Surrogate-model predictions

{"formula": "α-Al2O3", "sg": "R-3c", "case": "first-neighbour pair formed by the Cr_i defect and a single C atom replacing Al", "xc": "ML-estimated HSE06", "equilibrium binding energy at mid-gap [eV]": 2.18}
{"formula": "monoclinic HfO2", "case": "extra Be atom between lattice sites and W substituting for Hf side by side", "xc": "ML-estimated HSE06", "binding energy with pair and constituents neutral [eV]": 0.47}
{"formula": "Si-I", "case": "complex of Au in place of one Si atom and a Co atom at an interstitial site", "xc": "ML-HSE06", "remark": "shallow levels aren't counted", "0/-1 ionization level above the VBM [eV]": 0.76}
{"formula": "3C-SiC", "case": "O on C's site next to Sn on C's site", "xc": "ML-predicted HSE06", "binding energy, neutral complex from neutral partners [eV]": 1.32}